Note: every value here is a machine-learned estimate of the named method's result; none was calculated or measured. Some random noise has been added.

System: the Co interstitial complexed with a Co-for-Ge substitution in zinc-blende SiGe (alloy with ordered site occupancy); functional: surrogate HSE06; pairing energy (positive if bound) for neutral pair from neutral constituents: 1.55 eV.
Note on Si on Ge's site next to interstitial Zn in diamond-cubic Ge (Fd-3m): binding energy (positive if they attract) (between neutral defects) with surrogate HSE06 is 0.15 eV.
Surrogate HSE06 predicts the E_bind (neutral defects, > 0 is attractive) for Cu on Ge's site next to interstitial Sc in zinc-blende SiGe (F-43m, an ordered alloy) to be 2.82 eV.
Applied to a vacancy of Si next to interstitial Li in zinc-blende SiGe (F-43m, an ordered alloy), surrogate HSE06 gives the binding energy (positive if they attract) (between neutral defects) as 2.0 eV.
The surrogate HSE06 prediction for the E_bind (positive means attraction) for neutral defects of Hf on Si's site next to Ni on Si's site in zinc-blende SiGe (F-43m, an ordered alloy) is about 1.08 eV.
The surrogate HSE06 functional places the pairing energy for neutral pair from neutral constituents (energy cost of separating the pair) for the (In_{Si} + Mo_{Si}) complex in Si at 0.18 eV.
For Fe on Ge's site next to interstitial Ru in diamond-cubic Ge (Fd-3m), we find the surrogate HSE06 binding energy (positive if they attract) (between neutral defects) to be 1.7 eV.
System: Ta incorporated on the Ge sublattice neighboring Co incorporated on the Ge sublattice (Ta_Ge–Co_Ge) in zincblende SiGe (#216, chemically ordered alloy); functional: surrogate HSE06; binding energy (positive if they attract) (between neutral defects): 1.8 eV.
Method: surrogate HSE06; property: binding energy (neutral defects, > 0 is attractive); structure: the Ru-Sc pair (Ru_i–Sc_Si) in diamond cubic silicon (Fd-3m); value: about 2.51 eV.
Evaluating the E_bind (neutral pair from neutral constituents, positive if bound) for the complex formed by Be incorporated on the Si sublattice and Be incorporated on the Si sublattice in zinc blende Si0.5Ge0.5 (F-43m, cubic, an ordered alloy) with surrogate HSE06 gives 0.6 eV.
Note on an iron–nitrogen defect pair (Fe_i–N_Si) in zinc-blende Si0.5Ge0.5 (F-43m, atomically ordered alloy): complex binding energy for neutral pair from neutral constituents (energy released on pairing) with surrogate HSE06 is 1.9 eV.
Surrogate HSE06 | interstitial Ta next to interstitial Ti in diamond cubic Si (Fd-3m) | binding energy (positive if they attract) (between neutral defects) | 1.50 eV
We report the surrogate HSE06 capture energy (drop in energy on adding one neutral interstitial to the neutral cluster) for one W atom in an interstitial position trapped by a single C3V defect in diamond cubic Si (Fd-3m) as 3.6 eV.
The entry for the Na(Si)-N(Si) associate in diamond cubic elemental silicon (No. 227) records the surrogate HSE06 pair binding energy for neutral pair from neutral constituents (energy released on pairing) as about 2.93 eV.
For the pairing energy for neutral pair from neutral constituents (energy released on pairing) of Au on Si's site next to Cd on Ge's site in zinc-blende SiGe (F-43m, an ordered alloy), surrogate HSE06 yields 1.3 eV.
